Properties predicted by machine learning for real and hypothetical materials (not calculations)

Ra5Ga3F19 [C2/c]; ML-DFT (r2SCAN); estimated smallest direct gap including spin–orbit coupling (SOC) 6.75 eV
Mg9In10Hg6S30 [Cm]; ML-hybrid DFT (HSE06); estimated smallest direct gap including spin–orbit coupling (SOC) 2.04 eV
LiCu2PSe4 [I-42m]; ML-GW (G0W0 from r2SCAN); estimated smallest direct gap including spin–orbit coupling (SOC) 1.42 eV
Fr2KAlSb2 [Ibam]; ML-r2SCAN+rVV10; estimated smallest direct gap including spin–orbit coupling (SOC) 1.12 eV
C15H13ClNO2PSe [P-1]; ML-hybrid DFT (HSE06); estimated smallest direct gap including spin–orbit coupling (SOC) 3.77 eV
CsMg3Be3AlCd8S16 [Pmn21]; ML-r2SCAN+rVV10; estimated smallest direct gap including spin–orbit coupling (SOC) 2.50 eV
Bi2Te2S [P21/m]; ML-hybrid DFT (HSE06); estimated smallest direct gap including spin–orbit coupling (SOC) 0.32 eV
ScNbNi2Sn2 [Cc]; ML-hybrid DFT (HSE06); estimated smallest direct gap including spin–orbit coupling (SOC) 0.78 eV
Cs2La2HfSe6 [C2/m]; ML-hybrid DFT (HSE06); estimated smallest direct gap including spin–orbit coupling (SOC) 2.81 eV
YMo2CrO9 [C2/c]; ML-hybrid DFT (HSE06); estimated smallest direct gap including spin–orbit coupling (SOC) 4.07 eV
Cu2MgSiTe2S2 [Pmc21]; ML-DFT (r2SCAN); estimated smallest direct gap including spin–orbit coupling (SOC) 1.38 eV
Rb3Gd2Sc2Br2Cl13 [Pnna]; ML-hybrid DFT (HSE06); estimated smallest direct gap including spin–orbit coupling (SOC) 4.98 eV
Rb2Ag2ThS4 [C2/m]; ML-r2SCAN+rVV10; estimated smallest direct gap including spin–orbit coupling (SOC) 1.88 eV
CaHf(NO4)2 [C2/m]; ML-DFT (r2SCAN); estimated smallest direct gap including spin–orbit coupling (SOC) 4.03 eV
Ba3HfSi2O9 [P21/c]; ML-hybrid DFT (HSE06); estimated smallest direct gap including spin–orbit coupling (SOC) 6.29 eV
C2H8Cl5Hg2O [P21/c]; ML-hybrid DFT (HSE06); estimated smallest direct gap including spin–orbit coupling (SOC) 3.85 eV
6H-perovskite Ba3ZrIr2O9; ML-hybrid DFT (HSE06); estimated smallest direct gap including spin–orbit coupling (SOC) 1.52 eV
MnTeO2Cl [P21/m]; ML-r2SCAN+rVV10; estimated smallest direct gap including spin–orbit coupling (SOC) 2.30 eV
KCs2AsCl6 [C2]; ML-r2SCAN+rVV10; estimated smallest direct gap including spin–orbit coupling (SOC) 3.75 eV
RbBi(SCN)4 [P21212]; ML-DFT (r2SCAN); estimated smallest direct gap including spin–orbit coupling (SOC) 2.41 eV
Rb3Y2BiSe6 [C2/m]; ML-hybrid DFT (HSE06); estimated smallest direct gap including spin–orbit coupling (SOC) 2.79 eV
SrGa2SnO6 [P-31m]; ML-hybrid DFT (HSE06); estimated smallest direct gap including spin–orbit coupling (SOC) 4.83 eV
Sr2LuSbO6 [P-3]; ML-hybrid DFT (HSE06); estimated smallest direct gap including spin–orbit coupling (SOC) 5.44 eV
PbBe2O4 [C2/m]; ML-DFT (r2SCAN); estimated smallest direct gap including spin–orbit coupling (SOC) 1.65 eV
RbLi2AcBr6 [R3]; ML-hybrid DFT (HSE06); estimated smallest direct gap including spin–orbit coupling (SOC) 5.70 eV
RbAuF4 [P21/c]; ML-r2SCAN+rVV10; estimated smallest direct gap including spin–orbit coupling (SOC) 2.64 eV
ScAlN2 [C2/m]; ML-hybrid DFT (HSE06); estimated smallest direct gap including spin–orbit coupling (SOC) 3.14 eV
CaTc2O8 [P31m]; ML-hybrid DFT (HSE06); estimated smallest direct gap including spin–orbit coupling (SOC) 4.58 eV
LaCl2Br [Cmcm]; ML-r2SCAN+rVV10; estimated smallest direct gap including spin–orbit coupling (SOC) 3.89 eV
BaPtOS2 [P4/mmm]; ML-hybrid DFT (HSE06); estimated smallest direct gap including spin–orbit coupling (SOC) 1.26 eV
Sb(SO4)(OH)·H2O [P21/c]; ML-hybrid DFT (HSE06); estimated smallest direct gap including spin–orbit coupling (SOC) 5.44 eV
CsSmBr4 [C2/c]; ML-r2SCAN+rVV10 (remark: 4f levels left out); estimated smallest direct gap including spin–orbit coupling (SOC) 4.17 eV